Rough figures, taken from calculations and perturbed at random

A N–Ga defect pair (NAs–GaAs) in gallium arsenide (GaAs) was studied in approximate HSE06 hybrid DFT, where its pair binding energy (energy released on pairing) for (Ga_As-N_As)^{2-} from Ga_As^{2-} + N_As^{0} equals 0.54 eV.

A N–Al defect pair (NO–AlLa) in hexagonal lanthanum oxide was studied in approximate HSE06 hybrid DFT (remark: the host may rearrange around N_O(+2)), where its pair binding energy (energy released on pairing) for (Al_La-N_O)^{2+} from Al_La^{0} + N_O^{2+} equals 0.8 eV.

Within approximate HSE06 hybrid DFT, a H–Si defect pair (H_i–Si_Hf) in hafnon (hafnium silicate) (remark: some electrons of Si_Hf–H_i(-3) may be the host's own) is found to have a pair binding energy (energy released on pairing) for (Si_Hf-H_i)^{3-} from Si_Hf^{2-} + H_i^{-} of 0.17 eV.

Sc on Al's site next to a vacancy of N in wurtzite AlN (P63mc) was studied in approximate HSE06 hybrid DFT, where its pair binding energy (energy released on pairing) for (Sc_Al-Va_N)^{3+} from Sc_Al^{0} + Va_N^{3+} equals 0.19 eV.